Estimates, from a fitted model

For each compound: ML-estimated band gap [electronvolts]; ML-estimated bulk modulus [GPa]; ML-estimated room-temperature thermal conductivity [W/(m K)]; ML-estimated shear modulus [GPa]
Cs₀.₀₁K₀.₉₉BiTi₂O₆ 3.29, 99, 1.83, 57
As₃BBa₃O₁₂ 5.13, 67, 1.75, 32.0
BiIr₃O₁₀RbTc 1.00, 130, 3.02, 48.4
SmBSb₁.₉Nb₀.₁O₈ 3.56, 115, 3.38, 52
Mn₀.₂₁Zn₀.₇₉Ga₂Se₄ 2.41, 47.5, 2.77, 24.7
EuOPZn 1.20, 75, 2.87, 41.3
Al₂O₁₄P₄Sr 7.44, 84, 2.76, 59
AlO₃Se₃Sm₃ (#2) 2.14, 92, 1.80, 43.4
B₃FO₉Zn₅ 3.69, 109, 3.45, 37.2
Te₀.₈₅S₀.₁₅ 0.62, 18.9, 1.25, 14.4
AuCsI₄ 1.22, 11.3, 0.439, 5.5
Ta0.3Sb0.7AsO4 3.64, 36.6, 1.79, 28.3
EuNb₂Rb₂S₁₁ 1.54, 22.5, 1.05, 11.9
Cs₂Ge₂S₈Zn₃ 3.46, 24.8, 1.12, 14.7
C₃Ga₅N 1.57, 143, 7.6, 90
Li0.34Ag0.66GaSe2 2.05, 49.4, 0.79, 18.4